| crystal | space group | system | method | remark | result |
|---|---|---|---|---|---|
| Ba2Ca2LaY | P-3m1 | - | ML-DFT-r2SCAN | - | formation energy per atom 0.06 eV/atom |
| Ru2Pt | P63/mmc | platinum–ruthenium anti-site defect pair, charge: 0 | ML-DFT-r2SCAN | - | formation energy of a close antisite pair 0.37 eV |
| Tb2Mn2Zn | Immm | - | ML-DFT-r2SCAN | - | shear modulus 34.4 GPa |
| Cr3Ga deposited on Si(001), with segregated N | - | - | ML-DFT-r2SCAN | - | interfacial energy per unit area (γ_int) 1.03 J m⁻² |
| La3In5O12 | Ia-3d | La migration by the vacancy mechanism, charge: 3, path: the easiest | ML-HSE06 on a learned potential's paths | - | activation barrier for hopping 2.64 eV |
| Ba3Pb2O7 | Fmm2 | Ba_i, optimal growth conditions for forming the defect | ML-r2SCAN with HSE06 band edges | further charges may be stable | energy of defect formation with the Fermi level at the gap centre 2.54 eV |
| stack with a mixed oxide of niobium (50%) and gadolinium (50%) between amorphous SiO2 and amorphous HfO2 | - | - | ML-DFT-r2SCAN | a learned potential made the glass; this method failed a lab check; the HfO2 is largely crystalline | threshold voltage shift ΔV_th -0.207 V |
| Hf2SeN2 | I4/mmm | Hf_i | ML-DFT-HSE06 | further charges may be stable | (0/+1) thermodynamic transition level above the valence band edge 2.14 eV |
| TaMoN deposited on 4H-SiC(0001) | - | - | ML-r2SCAN with HSE06 band edges | this method failed a lab check | Schottky barrier to the conduction band 1.16 eV |
| CsLiCuVTe4 | Pna21 | temperature: 300 | ML-r2SCAN+rVV10 | - | direction-averaged phonon thermal conductivity of the isotopically pure crystal at 300 K from the Boltzmann transport equation with r2SCAN 0.51 W m⁻¹ K⁻¹ |
| TaNi2 deposited on AlAs(001) | - | - | ML-DFT-r2SCAN | - | interfacial energy per unit area (γ_int) 1.15 J m⁻² |
| crystalline Cu3Ta on amorphous Al2O3 | - | - | ML-DFT-r2SCAN | a learned potential made the glass | W_sep (unrelaxed) 2.34 J m⁻² |